Neural-network predictions for known or invented materials (not simulated directly)

| Formula | Space group | Functional | Predicted volume deformation potential of the minimum direct band gap [eV] |
|---|---|---|---|
| Pt14H15O22S4In3 | P-1 | ML-r²SCAN+rVV10 | 0.1 |